According to ML-r2SCAN meta-GGA, Sc₂LaB₁₈ (space group P4/mmm) has a reflectance at 550 nm of 24.9 %. At the ML-r2SCAN meta-GGA level, Ba₆Mg₁₄In₈W (space group C2/m) shows a reflectance at 550 nm of 58.5 %. According to ML-r2SCAN meta-GGA, Mg₁₂Zn₁₀BPt₂ (space group P2/c) has a reflectance at 550 nm of 78.0 %. According to ML-r2SCAN meta-GGA, Sr₂Cu₃Ni₃Sb₂As₆ (space group P-4m2) has a reflectance at 550 nm of 47.3 %. According to ML-r2SCAN meta-GGA, Au₃Ga₂Ca (space group Pmma) has a reflectance at 550 nm of 61.4 %. At the ML-r2SCAN meta-GGA level, Cu₉PtSi₂ (space group P4/mmm) shows a reflectance at 550 nm of 65.4 %. At the ML-r2SCAN meta-GGA level, PdSn₆Al (space group C2/m) shows a reflectance at 550 nm of 71.6 %. At the ML-r2SCAN meta-GGA level, Zr₂Ir₂Al (space group Immm) shows a reflectance at 550 nm of 43.0 %.